trigonal Mo₅Cr₆V₄Mn₂ in #164 was studied in ML-r²SCAN, where its elastic modulus c12 equals 93 GPa.
Within ML-r²SCAN, cubic Y₃Te₃S in #214 is found to have a quasi-static Q_LSPR (−ε_1/ε_2) at 633 nm of 0.0.
Within ML-r²SCAN+rVV10 shifted to the HSE06 gap, monoclinic HgTlSbF₆ in #8 is found to have an α_dir(589 nm) of 0 per μm.
monoclinic TiPtCa₂O₆ in #14 was studied in ML-r²SCAN, where its predicted change in the smallest direct energy gap per unit volumetric strain equals -3.0 eV.
Within ML-r²SCAN+rVV10, monoclinic TiZrTe₄ in #10 is found to have a maximum plasma energy ħω_p of 2.6 eV.
Within ML-r²SCAN with HSE06 band edges, a N substitutional on S (N_S) in cubic Zn₄SeS₃ in #215 (in the growth that favours it most) (remark: further charges may be stable) is found to have a formation energy in the +1 charge state with the Fermi level at the valence band maximum of 3.2 eV.
Within ML-r²SCAN + SOC, orthorhombic C₄H₆KN₃O₅ in #62 is found to have a coefficient α of the SOC-induced valence-band spin splitting of 0.000 eV Å.
Within ML-r²SCAN+rVV10, rhombohedral V₃S₄ in #148 is found to have a cohesive energy per atom of 5.1 eV per atom.
CuZn(110) on PtSi(111) (MnP structure) was studied in ML-r²SCAN+rVV10 (remark: this method failed a lab check), where its adhesion work (no more than twice the surface energy of the metal) equals 2.5 J m⁻².
Within ML-r²SCAN, tetragonal Ag₃CuTi₈ in #123 is found to have a mean acoustic wave velocity of 3.2 km/s.
Within ML-r²SCAN, monoclinic TaLa₂TlO₆ in #4 (at 300 K) is found to have a c-axis phonon thermal conductivity k_ph of 1.2 W/(m·K).
Within ML-r²SCAN, monoclinic SnMgAg₂Se₄ in #7 (at 300 K) is found to have a phononic thermal diffusivity of 0.31 mm²/s.
Within ML-r²SCAN with HSE06 band edges, a Sr vacancy defect (Vac_Sr) in double perovskite YSr₂SbO₆ (in the growth that favours it most) (remark: further charges may be stable) is found to have a formation energy in the +1 charge state with the Fermi level at the valence band maximum of 3.5 eV.
hexagonal Pb₂Cd₃LiO₉ in #194 was studied in ML-r²SCAN, where its volume-specific absorption cross-section σ_abs/V of a small sphere in H₂O (700–1350 nm) equals 11 μm²/μm³.
Within ML-r²SCAN, tetragonal AlW₃Mg₃ in #100 is found to have a density of states at the Fermi level of 0.33 per eV per atom.
triclinic GeHgF₆ in #2 (at 300 K) was studied in ML-r²SCAN, where its median mean free path of heat carriers equals 7 nm.